Properties predicted by machine learning for materials that may not exist.

With ML-HSE06 + SOC, we obtain for the Al0.625Ga0.375As0.1875P0.8125–AlP heterointerface (substrate: GaAs(001)) an estimated bandgap of the first layer of 1.8 eV. Calculations on the Al0.6875Ga0.3125Sb–AlAs0.1875Sb0.8125 heterointerface (substrate: InP(001)) with ML-HSE06 + SOC yield an estimated bandgap of the first layer of 1.0 eV. Calculations on the In0.1875Ga0.8125As0.625Sb0.375–Al0.5Ga0.5Sb heterointerface (substrate: GaSb(001)) with ML-HSE06 + SOC yield an estimated bandgap of the first layer of 0.23 eV. With ML-HSE06 + SOC, we obtain for the Al0.5Ga0.5As0.125Sb0.875–GaSb heterointerface (substrate: InP(110)) an estimated bandgap of the first layer of 0.9 eV.